{"compound": "Zr3Co2Rh", "space_group": "I41/amd", "method": "ML-r2SCAN, quasi-harmonic to first order", "r2SCAN-calculated average linear thermal expansivity at T = 300 K [10⁻⁶/K]": 7.6}
{"compound": "Li6PS5At", "space_group": "Cc", "method": "ML-r2SCAN, quasi-harmonic to first order", "r2SCAN-calculated average linear thermal expansivity at T = 300 K [10⁻⁶/K]": 24.8}
{"compound": "NiAs2 (nickel diarsenide)", "space_group": "P21/c", "method": "ML-r2SCAN, quasi-harmonic to first order", "r2SCAN-calculated average linear thermal expansivity at T = 300 K [10⁻⁶/K]": 9.3}
{"compound": "Ba3Zn3P2Pt", "space_group": "C2/m", "method": "ML-r²SCAN", "mean linear CTE at 300 K [10⁻⁶/K]": 16.0}
{"compound": "AgCu4Ga", "space_group": "C2/m", "method": "ML-r2SCAN, quasi-harmonic to first order", "r2SCAN-calculated average linear thermal expansivity at T = 300 K [10⁻⁶/K]": 18.2}
{"compound": "MgSiP2 (magnesium silicon diphosphide)", "space_group": "I-42d", "method": "ML-r2SCAN, quasi-harmonic to first order", "r2SCAN-calculated average linear thermal expansivity at T = 300 K [10⁻⁶/K]": 4.1}
{"compound": "Ga3Ni10As2C3O2", "space_group": "I4/mmm", "method": "ML-r²SCAN", "mean linear CTE at 300 K [10⁻⁶/K]": 10.8}
{"compound": "SrLa", "space_group": "P312", "method": "ML-r²SCAN", "mean linear CTE at 300 K [10⁻⁶/K]": 15.4}
{"compound": "TmCr2Re4Ge5", "space_group": "P4/mbm", "method": "ML-r2SCAN, quasi-harmonic to first order", "r2SCAN-calculated average linear thermal expansivity at T = 300 K [10⁻⁶/K]": 8.5}
{"compound": "Mg8ZnSnPt", "space_group": "R-3m", "method": "ML-r2SCAN, quasi-harmonic to first order", "r2SCAN-calculated average linear thermal expansivity at T = 300 K [10⁻⁶/K]": 18.1}
{"compound": "BeS (beryllium monosulfide)", "space_group": "F-43m", "method": "ML-r2SCAN+rVV10, quasi-harmonic to first order", "r2SCAN-calculated average linear thermal expansivity at T = 300 K [10⁻⁶/K]": 6.4}
{"compound": "Ba3Al4MoRh3", "space_group": "C2/c", "method": "ML-r²SCAN", "mean linear CTE at 300 K [10⁻⁶/K]": 11.2}
{"compound": "BaZnSnO4", "space_group": "P4322", "method": "ML-r²SCAN", "mean linear CTE at 300 K [10⁻⁶/K]": 8.4}
{"compound": "Al24V5Ru6W6", "space_group": "I4mm", "method": "ML-r2SCAN, quasi-harmonic to first order", "r2SCAN-calculated average linear thermal expansivity at T = 300 K [10⁻⁶/K]": 7.6}
{"compound": "ScCr2GeP3Pd15", "space_group": "I-4m2", "method": "ML-r2SCAN, quasi-harmonic to first order", "r2SCAN-calculated average linear thermal expansivity at T = 300 K [10⁻⁶/K]": 12.6}
{"compound": "Ga8SbAs7", "space_group": "F-43m", "method": "ML-r²SCAN", "mean linear CTE at 300 K [10⁻⁶/K]": 6.7}
{"compound": "Sc5Al3Si13", "space_group": "P-43m", "method": "ML-r2SCAN, quasi-harmonic to first order", "r2SCAN-calculated average linear thermal expansivity at T = 300 K [10⁻⁶/K]": 10.3}
{"compound": "Os3Rh", "space_group": "P4/mmm", "method": "ML-r²SCAN", "mean linear CTE at 300 K [10⁻⁶/K]": 5.9}
{"compound": "CuAlS2 (copper aluminium disulphide)", "space_group": "I-42d", "method": "ML-r2SCAN+rVV10", "mean linear CTE at 300 K [10⁻⁶/K]": 7.9}
{"compound": "LuZrScO5", "space_group": "C2/m", "method": "ML-r2SCAN, quasi-harmonic to first order", "r2SCAN-calculated average linear thermal expansivity at T = 300 K [10⁻⁶/K]": 4.3}
{"compound": "Zn8Al15MoO32", "space_group": "R-3m", "method": "ML-r²SCAN", "mean linear CTE at 300 K [10⁻⁶/K]": 5.4}
{"compound": "Mn5Si3-type Y5Si3", "method": "ML-r²SCAN", "mean linear CTE at 300 K [10⁻⁶/K]": 9.6}
{"compound": "Co2RhGe", "space_group": "Fm-3m", "method": "ML-r²SCAN", "mean linear CTE at 300 K [10⁻⁶/K]": 11.7}
{"compound": "Sc5ZrN4", "space_group": "F222", "method": "ML-r²SCAN", "mean linear CTE at 300 K [10⁻⁶/K]": 6.7}
{"compound": "Cu3Sn", "space_group": "C2", "method": "ML-r2SCAN, quasi-harmonic to first order", "r2SCAN-calculated average linear thermal expansivity at T = 300 K [10⁻⁶/K]": 19.6}
{"compound": "V6NiSb", "space_group": "Pm-3", "method": "ML-r2SCAN+rVV10, quasi-harmonic to first order", "r2SCAN-calculated average linear thermal expansivity at T = 300 K [10⁻⁶/K]": 8.5}
{"compound": "Dy2ZrO5", "space_group": "Cmc21", "method": "ML-r2SCAN, quasi-harmonic to first order", "r2SCAN-calculated average linear thermal expansivity at T = 300 K [10⁻⁶/K]": 4.1}
{"compound": "Mn2Si3", "space_group": "P4132", "method": "ML-r²SCAN", "mean linear CTE at 300 K [10⁻⁶/K]": 11.3}
{"compound": "SrZn5", "space_group": "P-3m1", "method": "ML-r²SCAN", "mean linear CTE at 300 K [10⁻⁶/K]": 21.4}
{"compound": "NaAlSe2", "space_group": "I-42d", "method": "ML-r²SCAN", "mean linear CTE at 300 K [10⁻⁶/K]": 13.7}
{"compound": "CaMg6NiO8", "space_group": "P4/mmm", "method": "ML-r2SCAN, quasi-harmonic to first order", "r2SCAN-calculated average linear thermal expansivity at T = 300 K [10⁻⁶/K]": 11.2}
{"compound": "YMg2Nb4Ni6Ag5", "space_group": "P63/mmc", "method": "ML-r2SCAN, quasi-harmonic to first order", "r2SCAN-calculated average linear thermal expansivity at T = 300 K [10⁻⁶/K]": 11.5}